We used a machine-learned model to estimate what the named method would give for every value below; these are not calculations or measurements. Some random noise has been added.

For Rh(111) deposited over Al at 0.23 monolayer coverage on CaCO3(10-14) (calcite structure) (remark: not checked against measurements), we find the ML-predicted r2SCAN relaxed work of adhesion to be 0.48 J/m².
In the case of Pd(001) bonded to TiO2(110) (rutile structure) with 3.9 C atoms per square nanometre in between (remark: this method failed a lab check: a work of adhesion's change between two substrates), the separation energy per unit area (after relaxation, impurity kept on the side that minimizes the energy) from ML-predicted r2SCAN+rVV10 is about 1.20 J/m².
This section concerns a layer of W(110) on a substrate of IrO2(100) (rutile structure) with an amount of F equivalent to 0.42 ML sandwiched between them (remark: this method has passed no lab check, and failed one on pairs that react), whose relaxed separation work in ML-predicted r2SCAN+rVV10 is about 3.4 J/m2.
ML-predicted r2SCAN+rVV10 predicts the interfacial work of separation (both surfaces relaxed, impurity retained by the one that binds it more strongly) for the Pb(111)/Ti-ended 211 MAX-type Ti2AlC(0001) junction incorporating 4.1 S atoms per square nanometre (remark: this method has passed no lab check, and failed one on pairs that react) to be 1.1 J/m2.
ML-predicted r2SCAN+rVV10 work of adhesion (energy per area to part the interface into relaxed surfaces, leaving the impurity where the energy is lower) for the Co(0001)-on-Al-ended LiAlO2(101) (γ-LiAlO2 structure) interface carrying 0.56 ML of N (remark: this method failed a lab check: a work of adhesion's change between two substrates): 1.14 J/m2.
Going by ML-predicted r2SCAN+rVV10, the interfacial work of separation (both surfaces relaxed, impurity retained by the one that binds it more strongly) for Sn(100) in contact with B-ended ZrB2(0001) (aluminium diboride structure) across an interface containing H at a dose of 1.2e15 cm^-2 (remark: this method has passed no lab check, and failed one on pairs that react) should be 0.48 J/m².
Within the ML-predicted r2SCAN approximation, the work of separation after relaxation for Ga(010) on molybdenum disilicide-type WSi2(001) with F impurities at 4.3e14 cm⁻² between them (remark: not checked against measurements) takes the value 0.6 J/m².
ML-predicted r2SCAN+rVV10 puts the interfacial work of separation for the Cu(111)/V2O5(001) (shcherbinaite structure) junction incorporating Al at a dose of 6.1e14 cm^-2 (remark: this method failed a lab check: a work of adhesion's change between two substrates) at 2.01 J/m².
ML-predicted r2SCAN+rVV10 puts the relaxed separation work (lower of the values for leaving the impurity on the film or on the substrate) for W(110) on RhSi(001) (FeSi structure) with 1.3e15 B atoms per square centimetre trapped beneath the film (remark: this method has passed no lab check, and failed one on pairs that react) at about 2.8 J/m2.
Our ML-predicted r2SCAN estimate of the work of separation (relaxed separated slabs minus the joined interface, per unit area, with the impurity on its preferred side) for the Ag(001)-on-fluorite-type BaF2(111) interface carrying S impurities at 7.1e14 cm⁻² (remark: not checked against measurements) is about 0.38 J/m².
Within ML-predicted r2SCAN+rVV10, the relaxed separation energy per unit area for TaSi2(11-21) (C40 structure) coated with CuZn(110), with 2.6 S atoms per square nanometre at the boundary (remark: this method has passed no lab check, and failed one on pairs that react) comes to 1.5 J/m².
